These calculated values have been blurred a little, so none is exact.

As for migration of the carbon interstitial in zinc-blende BN (F4̄3m, No. 216, q = 0), the migration barrier (in all three dimensions) with approximate r²SCAN comes out at about 1.5 eV.
For H migration by the interstitial mechanism in In2O3 (Ia-3, bixbyite, charge +1), the migration barrier (in all three dimensions) at the approximate HSE level of theory is about 0.6 eV.
Approximate r²SCAN predicts the migration barrier (in all three dimensions) for migration of the lithium interstitial in bixbyite Y₂O₃ (Ia3̄, No. 206, q = +1) to be about 0.94 eV.
According to approximate HSE, the migration barrier (in all three dimensions) for migration of the lanthanum interstitial in tetragonal SrTiO₃ (I4/mcm, No. 140, q = +3) (remark: In r2SCAN a form with the displaced host atom further from the guest, or the host further rearranged, lies up to 0.8 eV below the lowest compact form) equals about 2.11 eV.
Question: For K migration by the interstitial mechanism in WSe2 (P63/mmc, bulk 2H, charge +1) (remark: r2SCAN's barrier changed by -0.31 eV from the smaller supercell to the larger, so it may not be converged in the cell's size), what is the migration barrier (within the (0 0 1) plane) in approximate r²SCAN? Answer: 1.91 eV.
In approximate r²SCAN, the migration barrier (in all three dimensions) associated with migration of the tungsten interstitial in zinc-blende GaAs (F4̄3m, No. 216, q = +2, unpaired electrons: 2) (remark: The search reached its limit of time before it had tried every likely hop, so a lower path is likelier than usual; If the spin changes on the way, to 4 unpaired electrons, the barrier in r2SCAN could be as low as 1.17 eV; If the spin changes on the way, to 4 unpaired electrons, the barrier in HSE06 could be as low as 1.24 eV) is 1.61 eV.
Note that the approximate HSE migration barrier (in all three dimensions) for Br migration by the interstitial mechanism in GaAs (F-43m, zinc-blende, charge -1) is about 0.6 eV.
Q: What is the approximate r²SCAN migration barrier (in all three dimensions) for migration of the titanium interstitial in zinc-blende BN (F4̄3m, No. 216, q = +2)? A: 0.62 eV.
This section concerns migration of the nitrogen interstitial in polar orthorhombic HfO₂ (Pca2₁, No. 29, q = -3) (remark: r2SCAN's barrier changed by -0.35 eV from the smaller supercell to the larger, so it may not be converged in the cell's size), whose migration barrier (along [0 0 1]) in approximate r²SCAN is 1.4 eV.
The predicted migration barrier (along [0 1 0]) for migration of the nickel interstitial in orthorhombic YF₃ (Pnma, No. 62, q = 0), using approximate HSE, is 0.39 eV.
If approximate r²SCAN is used for migration of the boron interstitial in α-quartz GeO₂ (P3₁21, No. 152, q = +3) (remark: r2SCAN's barrier changed by +0.32 eV from the smaller supercell to the larger, so it may not be converged in the cell's size), the resulting migration barrier (along [0 0 1]) is about 0.64 eV.
Checked the approximate r²SCAN migration barrier (in all three dimensions) for diffusion of aluminum-site copper via aluminum vacancies in fcc Al (Fm3̄m, No. 225) and got about 0.63 eV.
For a system consisting of diffusion of zirconium-site scandium via zirconium vacancies in monoclinic ZrO₂ (P2₁/c, No. 14, q = -5) (remark: The guest and the vacancy have formal charges of one sign, so they may repel, and be kept together only by the definition), the approximate HSE migration barrier (along [0 0 1]) is about 1.72 eV.
Within the approximate HSE approximation, the migration barrier (in all three dimensions) for Cl migration by the vacancy mechanism in Y2O3 (Ia-3, bixbyite, on O's site, paired with a vacancy of O, charge +3) takes the value 1.65 eV.
Q: What is the approximate HSE migration barrier (in all three dimensions) for migration of the titanium interstitial in rhombohedral LiTaO₃ (R3c, No. 161, q = +4)? A: 3.46 eV.
